ML estimates

Q: What does ML-r²SCAN with HSE06 band edges give for Zr3Si2 on Ga2AsSb(001) (remark: this method failed a lab check)?
A: The φ_Bn is 0.11 eV.

Q: What does ML-r²SCAN+rVV10 with HSE06 band edges give for Pm-3m TmAu(100) on Cmce KO(110), fit 3 (remark: this method failed a lab check; 4f levels left out)?
A: The φ_Bn is 1.34 eV.

Task: estimate the ML-r²SCAN+rVV10 result for gold(110) grown on strontium metaniobate (010) (remark: this method failed a lab check).
Answer: interface separation energy 0.79 J/m^2

Q: What does ML-r2SCAN give for the LaScZn2(201) surface (space group P4/mmm, No. 123)?
A: The work function Φ is 3.21 eV.

Task: estimate the ML-r²SCAN+rVV10 with HSE06 band edges result for a film of TiRu(100) on indium antimonide (110) (remark: this method failed a lab check).
Answer: φ_Bn -0.13 eV

Q: What does ML-r²SCAN+rVV10 give for SiLaBON glass (21.5 at.% Si, 13.9 at.% La, 4.4 at.% B, 39.7 at.% O and 20.5 at.% N) (remark: a learned potential made the glass)?
A: The density is 4.25 g/cc.

Task: estimate the ML-r2SCAN result for CeNa2NpS4 (space group P2/m, No. 10).
Answer: G-modulus 29.1 GPa

Q: What does ML-r2SCAN give for lanthanum silicon aluminum oxide glass (Si/(La+Si+Al) = 0.39, Al/(La+Si+Al) = 0.14) (remark: a learned potential made the glass)?
A: The predicted gap with tail states is 4.48 eV.

Task: estimate the ML-r²SCAN+rVV10 with HSE06 band edges result for a film of niobium(100) on zinc thiogallate (100) (remark: this method failed a lab check).
Answer: φ_Bn 1.42 eV

Q: What does ML-r²SCAN+U give for BaCo2(MnO4)2 (space group P-3)?
A: The formation energy from the elements is -1.84 eV per atom.

Task: estimate the ML-r²SCAN+rVV10 result for the (210) surface of Sn6P2Te3S (space group P-43m).
Answer: work function Φ 4.42 eV

Task: estimate the ML-r2SCAN result for KHg3F7 (space group C2/m).
Answer: effective mass of holes 4.2 m_0

Task: estimate the ML-r²SCAN+rVV10 with HSE06 band edges result for the indium antimonide (110)/lead sulfide (100) interface, fit 2.
Answer: valence band step from PbS to InSb 0.45 eV

Q: What does ML-r²SCAN with hybrid band edges give for a film of a-HfTiO4 on In2AsP (remark: a learned potential made the glass; this method failed a lab check)?
A: The conduction band step from In2AsP to HfTiO4 is 2.05 eV.

Q: What does ML-r2SCAN give for Cs2PtF6 (caesium hexafluoroplatinate(IV)) (space group Amm2, No. 38) (remark: without LO-TO splitting)?
A: The highest optical phonon frequency at Γ is 603 cm^-1.

Q: What does ML-r2SCAN give for the a-SiO2/aluminum oxide/a-HfO2 heterostructure (remark: a learned potential made the glass; this method failed a lab check; the HfO2 is largely crystalline)?
A: The ΔV_T is 0.200 V.